La2 Mo1 O6 [No. 19], neutral Mo monovacancy (VMo), under molybdenum-rich conditions
functional: ML-r2SCAN meta-GGA
total moment difference (final − initial): 0.2 Bohr magnetons

Ca1 Ga4 Pt6 [No. 187], neutral Pt monovacancy (VPt), under platinum-rich conditions
functional: ML-r2SCAN meta-GGA
total moment difference (final − initial): 0.0 Bohr magnetons

Pt2ZnGa [P4/mmm], neutral Zn vacancy, Zn-rich
functional: ML-r2SCAN meta-GGA
total moment difference (final − initial): 0.0 Bohr magnetons

F6 Pd1 Si1 [No. 2], neutral Si monovacancy (VSi), under silicon-rich conditions
functional: ML-r2SCAN meta-GGA
total moment difference (final − initial): 0.9 Bohr magnetons

VNbPt6 [Fm-3m], neutral V vacancy, V-rich
functional: ML-r2SCAN+U
total moment difference (final − initial): -4.4 Bohr magnetons

CdS (cadmium(II) sulfide) [No. 225], neutral Cd monovacancy (VCd), under cadmium-rich conditions
functional: ML-r2SCAN meta-GGA
total moment difference (final − initial): 0.0 Bohr magnetons

Co2 Cu1 Ge2 [No. 187], neutral Cu monovacancy (VCu), under copper-rich conditions
functional: ML-r2SCAN meta-GGA
total moment difference (final − initial): 0.0 Bohr magnetons

ZnSeO4 (zinc selenate) [No. 63], neutral Zn monovacancy (VZn), under zinc-rich conditions
functional: ML-r2SCAN meta-GGA
total moment difference (final − initial): 1.3 Bohr magnetons

As1 Cu3 Se4 [No. 31], neutral Se monovacancy (VSe), under selenium-rich conditions
functional: ML-r2SCAN meta-GGA
total moment difference (final − initial): 0.0 Bohr magnetons

Zr2AgB3 [R-3m], neutral Ag vacancy, Ag-rich
functional: ML-r2SCAN meta-GGA
total moment difference (final − initial): 0.0 Bohr magnetons

Pd5 Te3 [No. 40], neutral Te monovacancy (VTe), under tellurium-rich conditions
functional: ML-r2SCAN meta-GGA
total moment difference (final − initial): 0.0 Bohr magnetons

Cr2S3 (dichromium trisulfide) [No. 60], neutral S monovacancy (VS), under sulfur-rich conditions
functional: ML-r2SCAN meta-GGA
total moment difference (final − initial): 1.9 Bohr magnetons

In2 O7 Sr4 [No. 14], neutral O monovacancy (VO), under oxygen-rich conditions
functional: ML-r2SCAN meta-GGA
total moment difference (final − initial): 0.0 Bohr magnetons

Ga2 Hf6 Rh1 [No. 189], neutral Ga monovacancy (VGa), under gallium-rich conditions
functional: ML-r2SCAN meta-GGA
total moment difference (final − initial): 0.0 Bohr magnetons

Ga2 W1 [No. 62], neutral W monovacancy (VW), under tungsten-rich conditions
functional: ML-r2SCAN meta-GGA
total moment difference (final − initial): 0.0 Bohr magnetons

CaAl2O4 (monocalcium aluminate) [No. 62], neutral O monovacancy (VO), under oxygen-rich conditions
functional: ML-r2SCAN meta-GGA
total moment difference (final − initial): 0.0 Bohr magnetons

LiY2S3 [C2/m], neutral Y vacancy, Y-rich
functional: ML-r2SCAN meta-GGA
total moment difference (final − initial): 0.0 Bohr magnetons

Hf4 P1 Sn1 [No. 124], neutral Hf monovacancy (VHf), under hafnium-rich conditions
functional: ML-r2SCAN meta-GGA
total moment difference (final − initial): 0.0 Bohr magnetons

Ti3RuO8 [Immm], neutral O vacancy, O-rich
functional: ML-r2SCAN meta-GGA
total moment difference (final − initial): 0.1 Bohr magnetons

CdTe (cadmium telluride) [No. 216], neutral Cd monovacancy (VCd), under cadmium-rich conditions
functional: ML-r2SCAN meta-GGA
total moment difference (final − initial): 0.0 Bohr magnetons

Cs2 Cu2 O2 S1 Se1 [No. 99], neutral O monovacancy (VO), under oxygen-rich conditions
functional: ML-r2SCAN meta-GGA
total moment difference (final − initial): 0.0 Bohr magnetons

SrNi2N2 [I4/mmm], neutral Sr vacancy, Sr-rich
functional: ML-r2SCAN meta-GGA
total moment difference (final − initial): 0.0 Bohr magnetons

Al2 Fe2 Li1 Na1 O7 [No. 14], neutral O monovacancy (VO), under oxygen-rich conditions
functional: ML-r2SCAN meta-GGA
total moment difference (final − initial): 0.0 Bohr magnetons

Al5 Ti2 Y1 [No. 139], neutral Al monovacancy (VAl), under aluminum-rich conditions
functional: ML-r2SCAN meta-GGA
total moment difference (final − initial): 0.0 Bohr magnetons